Calculated results with some random noise added

Crystal	Space group	Case	Theory	Remark	Result
zinc-blende GaAs	F-43m	In replacing a Ga atom paired with a Li atom at an interstitial site	approximate HSE06	-	E_B (neutral) -0.72 eV
cubic BN	-	vacancy of N next to interstitial H	approximate HSE06	v_N–H_i can rearrange into a lower defect	+1/0 thermodynamic level (from VBM) 2.94 eV
4H-SiC	-	Mg on Si's site next to interstitial H	approximate HSE06	-	+1/0 thermodynamic level (from VBM) 0.05 eV
hexagonal La2O3	-	Hf in interstitial configuration, q = +2, unpaired electrons: 2	approximate r2SCAN	The lowest form's or the saddle's largest moves, in the smaller cell and then in HSE06, add up to over 0.8 Å, so HSE06's value is less sure	hopping barrier for long-range diffusion (within the (0 0 1) plane) 1.84 eV
zinc-blende GaP	-	O at a site normally held by P and O substituting for P side by side	approximate HSE06	the host may rearrange around O_P–O_P(0)	charge transition level (+2/0) below the conduction band minimum 1.46 eV
HfZrO4	Pc	C substituting for O next to Y at a site normally held by Zr, an ordered alloy	approximate HSE06	-	binding energy of the pair in charge state -3 -0.27 eV
hafnon (HfSiO4)	-	first-neighbour pair formed by a single Ti atom replacing Hf and the B-on-Si substitution	approximate HSE06	-	stabilization energy of the pair in B_Si(0) + Ti_Hf(0) → B_Si–Ti_Hf(0) 0.38 eV
molybdenite (MoS2)	P63/mmc	single Se atom replacing S next to the Re-on-Mo substitution	approximate HSE06	the donor level of Re_Mo is probably too deep	pair binding energy (Re_Mo(0) + Se_S(0) + e⁻ → Re_Mo–Se_S(-1)) 0.2 eV
bcc W	-	substitutional Zn on the W sublattice diffusing with a W vacancy	approximate r2SCAN	-	migration barrier (in all three dimensions) 1.94 eV
monoclinic ZrO2	-	Si-on-Zr substitution and the F_i defect side by side	approximate HSE06	Si_Zr–F_i(+1) can rearrange into a lower defect; Si_Zr–F_i can rearrange into a lower defect; the host may rearrange around Si_Zr–F_i(+1); the host may rearrange around F_i(0); F_i can rearrange into a lower defect	energy gain upon Si_Zr(+1) + F_i(0) → Si_Zr–F_i(+1) 0.5 eV
crystalline InGaZnO4, with Ga and Zn ordered in rows	-	nearest-neighbor pair of nitrogen at an oxygen site and substitutional aluminum on the gallium sublattice	approximate HSE06	Al_Ga–N_O(+5) may not be converged; Al_Ga–N_O(+4) has rearranged away from the named sites; Al_Ga–N_O(+4) may not be converged	location of ε(+5/+4) above the valence band edge 0.43 eV
silicon	-	Ge atom occupying a Si site paired with Zn substituting for Si	approximate HSE06	-	0/-1 ionization level above the VBM 0.35 eV
YOF	R-3m	+1 state of interstitial Br, rhombohedral	approximate r2SCAN	-	migration enthalpy (in all three dimensions) 2.06 eV
InP	F-43m	As migration by the vacancy mechanism, zinc-blende, on P's site, paired with a vacancy of P, charge -1	approximate r2SCAN	-	migration barrier (in all three dimensions) 2.17 eV
2H-WSe2	-	phosphorus on the selenium site next to a missing tungsten atom	approximate HSE06	P_Se–v_W(+1) can rearrange into a lower defect; P_Se–v_W can rearrange into a lower defect	binding energy of the +1 complex 1.23 eV
CdTe	-	In_Cd–V_Cd complex in charge state -1, zinc-blende	approximate HSE06	-	energy barrier for diffusion (excluding formation) (in all three dimensions) 1.35 eV
α-Al2O3	-	Mg on Al's site next to N on O's site	approximate HSE06	-	+3/+2 thermodynamic level (from VBM) 0.99 eV
α-quartz SiO2	-	B_Si-Zr_Si pair	approximate HSE06	-	0/-1 charge-state transition energy above the VBM 2.65 eV
AlAs	-	interstitial H in the +1 charge state, zinc-blende	approximate r2SCAN	-	long-range migration barrier (in all three dimensions) 0.43 eV
rutile SnO2	-	nearest-neighbor pair of In replacing a Sn atom and In at a Sn site	approximate HSE06	-	binding energy (positive if they attract) (In_Sn(0) + In_Sn(0) → In_Sn–In_Sn(0)) 0.29 eV
polar orthorhombic HfO2	Pca21	nearest-neighbor pair of an extra, interstitial O atom and F replacing an O atom	approximate HSE06	the host may rearrange around F_O–O_i(+2); the host may rearrange around F_O–O_i(+1)	transition level for +2/+1 relative to the VBM 0.77 eV
bixbyite In2O3	-	Ga occupying one In site immediately neighbouring the C-on-O substitution	approximate HSE06	-	+3/+2 charge-state transition energy above the VBM 2.68 eV
Sc2O3	Ia-3	diffusing Co interstitials in charge state +1, bixbyite, unpaired electrons: 2	approximate r2SCAN	-	migration barrier (in all three dimensions) 1.48 eV
diamond (C)	-	nearest-neighbour configuration of Mg occupying one C site and the C monovacancy	approximate HSE06	Mg_C–v_C(-3) may not be converged; Mg_C–v_C(-4) may not be converged	-3/-4 thermodynamic level (from VBM) 5.07 eV
GeO2	-	+1 state of diffusing Cl interstitials, α-quartz	approximate HSE06	-	migration energy (along [0 0 1]) 0.95 eV
wurtzite AlN	-	Sc_Al-N_i complex	approximate HSE06	-	equilibrium binding energy at the conduction band's bottom 1.03 eV
wurtzite GaN	-	substitutional Fe on the Ga site adjacent to the C_N substitutional defect	approximate HSE06	C_N–Fe_Ga(+3) has rearranged away from the named sites	transition level above valence band (+3/0) 0.1 eV
zinc-blende ZnTe	-	P_Te substitution beside a P_Te substitution	approximate HSE06	-	energy released by the reaction P_Te(-1) + P_Te(-1) → P_Te–P_Te(-2) 0.16 eV
fluorite CaF2	-	Na on Ca's site next to Y on Ca's site	approximate HSE06	the host may rearrange around Na_Ca–Y_Ca(-2); the host may rearrange around Y_Ca(-1)	reaction energy gain for Na_Ca(-1) + Y_Ca(-1) → Na_Ca–Y_Ca(-2) -0.39 eV
zircon, ZrSiO4	-	missing zirconium atom	approximate HSE06	v_Zr(-4) may not be converged	E_C − ε(-2/-4) 4.02 eV
zinc-blende SiGe	-	Sb substituting for Si next to P on the Ge sublattice, an ordered alloy	approximate HSE06	-	energy lowering upon pairing, P_Ge(+1) + Sb_Si(+1) + 2 e⁻ → P_Ge–Sb_Si(0) 0.73 eV
β-Ga2O3	-	complex of Mg in place of one Ga atom and a missing Ga atom	approximate HSE06	Mg_Ga–v_Ga(-3) may not be converged; Mg_Ga–v_Ga can rearrange into a lower defect; the host may rearrange around v_Ga(-2); v_Ga can rearrange into a lower defect	charge-conserving binding energy for Mg_Ga(-1) + v_Ga(-2) → Mg_Ga–v_Ga(-3) -0.42 eV